Values estimated by a neural network for known or invented materials (not calculations):

ML-r2SCAN+rVV10 with HSE06 band edges run on P63/mmc PdTe(10-10) on P-3m1 CaMg2As2(0001) (remark: this method failed a lab check) finished: n-type SBH = 1.58 eV
ML-r2SCAN+rVV10 run on tetragonal CsMo₄Ge₃(001) slab (No. 123) finished: surface energy per unit area = 0.33 J/m^2
ML-r2SCAN+rVV10 with HSE06 band edges run on hexagonal ScAl₃C₃ (0001)/hexagonal MoSe₂ (0001) interface finished: valence band offset ΔEv (positive if lower in MoSe₂) = 1.17 eV
ML-r2SCAN+rVV10 run on rhombohedral Mg₆Ni₇(101̄4) slab (No. 166) finished: surface energy per unit area = 1.73 J/m^2